Machine-learning estimates, not calculations

Calculations on Y_Zn–Na_Zn in monoclinic ZnGaInO4 (P2/m) (alloy with ordered site occupancy) with estimated DFT-HSE06 (remark: shallow levels aren't counted) yield a (0/+) defect level above the top of the valence band of 0.14 eV.

Calculations on migration of the As_Al–V_Al pair in θ-Al2O3 (C2/m) (1- charge state) with ML-predicted DFT-HSE06 yield a migration barrier of 3.18 eV.

Calculations on V_F–B_Ca in cubic CaF2 (Fm-3m) with ML-estimated DFT-HSE06 (remark: shallow levels aren't counted) yield a (2-/-) defect level above the top of the valence band of 8.81 eV.

Calculations on H_i–La_Zn in ZnO with surrogate DFT-HSE06 yield a binding energy of the complex (isolated defects minus complex) for La_Zn^• + H_i^• + 2 e⁻ → (La_Zn-H_i)^× of -0.22 eV.

Calculations on migration of the germanium interstitial in garnet Al5Y3O12 (Ia-3d) (2+ charge state) with estimated DFT-HSE06 yield a migration barrier of 1.03 eV.

Calculations on Ni_i–C_i in Si with estimated DFT-HSE06 yield a binding energy of the complex (isolated defects minus complex) for C_i^• + Ni_i^× → (C_i-Ni_i)^• of 0.73 eV.

With ML-predicted DFT-HSE06, we obtain for Te_O–Al_Hf in monoclinic HfO2 (P21/c) a binding energy of the complex (isolated defects minus complex) for Al_Hf′ + Te_O^•••••• → (Al_Hf-Te_O)^••••• of 4.01 eV.

With ML-DFT-HSE06, we obtain for In_Si–B_Si in 4H-SiC a binding energy of the complex (isolated defects minus complex) for B_Si′ + In_Si′ → (B_Si-In_Si)′′ of -0.32 eV.

With ML-DFT-HSE06, we obtain for Fe_i–La_Zr in monoclinic ZrO2 (P21/c) a binding energy of the complex (isolated defects minus complex) for La_Zr′ + Fe_i′ → (La_Zr-Fe_i)′′ of 0.21 eV.

Calculations on Ga_Si–Cd_Si in low quartz (SiO2) with estimated DFT-HSE06 (remark: shallow levels aren't counted) yield a (-/0) defect level above the top of the valence band of 1.79 eV.

Calculations on interstitial Cl next to interstitial F in bixbyite In2O3 (Ia-3) with ML-estimated DFT-HSE06 yield a binding energy of the complex (isolated defects minus complex) for Fermi level at the host's own trapped hole's level of 0.17 eV.

With surrogate DFT-HSE06, we obtain for Cl on S's site next to interstitial F in zinc-blende ZnS (F-43m) a binding energy of the complex (isolated defects minus complex) for Cl_S^• + F_i′ → (Cl_S-F_i)^× of 0.74 eV.

Calculations on Na_Ga–Hf_Ga in GaN with ML-estimated DFT-HSE06 (remark: shallow levels aren't counted) yield a (0/+) defect level above the top of the valence band of 0.21 eV.

With ML-DFT-HSE06, we obtain for Hf on Ga's site next to In on Ga's site in zinc-blende GaAs (F-43m) a binding energy of the complex (isolated defects minus complex) for Fermi energy at the valence band edge of 0.01 eV.

Calculations on Se migration by the interstitial mechanism in AlAs (F-43m) (zinc-blende, charge -2) with ML-estimated DFT-r2SCAN yield a migration barrier of 1.34 eV.

With estimated DFT-HSE06, we obtain for Zr_Al–Fe_Al in AlN (remark: shallow levels aren't counted) a (2-/-) defect level above the top of the valence band of 5.51 eV.

With surrogate DFT-r2SCAN, we obtain for migration of the Mg_N–V_N pair in rock-salt ZrN (Fm-3m) a migration barrier of 3.65 eV.

Calculations on Ta migration by the interstitial mechanism in SnO (P4/nmm) (tetragonal, charge +5) with ML-predicted DFT-HSE06 yield a migration barrier of 1.49 eV.

With estimated DFT-HSE06, we obtain for K_Ga–F_O in beta-Ga2O3 (C2/m) a binding energy of the complex (isolated defects minus complex) for Fermi energy at mid-gap of 1.69 eV.

With ML-DFT-HSE06, we obtain for N_i–Zn_W in 2H-WSe2 a binding energy of the complex (isolated defects minus complex) for Zn_W′′ + N_i^• → (Zn_W-N_i)′ of 1.98 eV.

With estimated DFT-HSE06, we obtain for Ta_B–Be_B in h-BN (remark: shallow levels aren't counted) a (-/0) defect level above the top of the valence band of 4.06 eV.

With ML-estimated DFT-HSE06, we obtain for F_i–Cr_i in MgO (remark: shallow levels aren't counted) a (+/2+) defect level above the top of the valence band of 2.26 eV.

With surrogate DFT-r2SCAN, we obtain for migration of the Li_Ta–V_Ta pair in WC-type TaN (P-6m2) a migration barrier of 3.2 eV.

With estimated DFT-HSE06, we obtain for C_i–V_O in rutile (TiO2) a binding energy of the complex (isolated defects minus complex) for neutral defects of 1.34 eV.